compound	symmetry	functional	Fermi-level density of states [per eV per atom]
K3Rh2S4	C2/c, no. 15	ML-r2SCAN+rVV10	0.34
Ta6Nb3Ir	R3, no. 146	ML-r2SCAN	0.9